orthorhombic Ba2YAs(011) in Cmcm was studied in ML-r2SCAN, where its surface energy equals 0.41 J/m2. Within ML-r2SCAN, orthorhombic BaSrDy4O8(001) in Pmc21 is found to have a surface energy of 1.06 J/m2. orthorhombic SrSi4O9(110) in Ima2 was studied in ML-r2SCAN, where its surface energy equals 1.48 J/m2. cubic LiI(110) in Pm-3m was studied in ML-r2SCAN, where its surface energy equals 0.09 J/m2. The (103) surface of Li2TaO3 in Immm was studied in ML-r2SCAN, where its surface energy equals 0.94 J/m2. cubic Ni3MnO4(100) in Pm-3m was studied in ML-r2SCAN+U, where its surface energy equals 0.97 J/m2. Within ML-r2SCAN+U, rhombohedral MoCo2B2O8(0001) in R-3 is found to have a surface energy of 0.63 J/m2. tetragonal BaCu2Te2(001) in I41/amd was studied in ML-r2SCAN+rVV10, where its surface energy equals 0.42 J/m2. cubic Hf9InSb2As2(100) in I4132 was studied in ML-r2SCAN, where its surface energy equals 1.62 J/m2. tetragonal Ti2V2Ga3Si4(100) in P4/mbm was studied in ML-r2SCAN+rVV10, where its surface energy equals 1.92 J/m2. Within ML-r2SCAN, monoclinic CeSm2Co2(100) in C2/c is found to have a surface energy of 0.91 J/m2. Within ML-r2SCAN, monoclinic RbNiO2(110) in C2/m is found to have a surface energy of 0.26 J/m2. Within ML-r2SCAN, hexagonal CeIr3Sn2(0001) in P6mm is found to have a surface energy of 1.38 J/m2. tetragonal Zn2SnAl2As2Se(102) in P-4m2 was studied in ML-r2SCAN, where its surface energy equals 0.58 J/m2. trigonal Ca2ZrZn4Si2Au3(01-11) in P-3m1 was studied in ML-r2SCAN, where its surface energy equals 1.01 J/m2. trigonal Hf2CdB3(0001) in P-3m1 was studied in ML-r2SCAN, where its surface energy equals 0.87 J/m2. orthorhombic Sc3P4(011) in Fdd2 was studied in ML-r2SCAN, where its surface energy equals 0.97 J/m2. tetragonal GdZnAl2(221) in P4/mmm was studied in ML-r2SCAN, where its surface energy equals 1.26 J/m2. Within ML-r2SCAN+rVV10, the (0001) surface of Gd3TeI7 in P3m1 is found to have a surface energy of 0.09 J/m2. Within ML-r2SCAN, orthorhombic Mn2Ir(112) in Cmcm is found to have a surface energy of 2.16 J/m2. Within ML-r2SCAN, the (01-11) surface of Y2O2Se in P-3m1 is found to have a surface energy of 0.70 J/m2. Within ML-r2SCAN, rhombohedral LaFeF6(01-12) in R-3 is found to have a surface energy of 0.41 J/m2. The (112) surface of CuCo2BeB5 in Imm2 was studied in ML-r2SCAN, where its surface energy equals 1.69 J/m2. tetragonal RbMnBi(102) in I-42d was studied in ML-r2SCAN, where its surface energy equals 0.30 J/m2. The (001) surface of Sc3V12CN4 in Pmm2 was studied in ML-PBEsol, where its surface energy equals 2.16 J/m2. Within ML-r2SCAN, triclinic Fr2Te2As2S9O3(11-1) in P-1 is found to have a surface energy of 0.13 J/m2. Within ML-r2SCAN+rVV10, orthorhombic Y3BiS2(103) in Immm is found to have a surface energy of 0.68 J/m2. orthorhombic Ag3Bi(001) in Pmmn was studied in ML-r2SCAN+rVV10, where its surface energy equals 0.70 J/m2. orthorhombic Ca2NH(211) in Pnma was studied in ML-r2SCAN, where its surface energy equals 0.84 J/m2. Within ML-r2SCAN, orthorhombic BaAu4Si(010) in Cmcm is found to have a surface energy of 0.63 J/m2. Within ML-r2SCAN, rhombohedral LiSc(CO3)2(10-17) in R-3 is found to have a surface energy of 0.60 J/m2. Within ML-r2SCAN, tetragonal Ni3Cu4(211) in I4/mmm is found to have a surface energy of 2.04 J/m2.